Surrogate-model predictions for materials that may not exist (not simulated directly)

Au10MnPd(PO4)4 in P1; ML-DFT (r2SCAN); shear modulus 15.1 GPa
La5Y9TlS12 in P-31m; ML-DFT (r2SCAN); shear modulus 44.7 GPa
Ti2Nb2GaC3 in P3m1; ML-DFT (r2SCAN); shear modulus 149 GPa
Zr4Mn5Al6Sn5 in P212121; ML-DFT (r2SCAN); shear modulus 62 GPa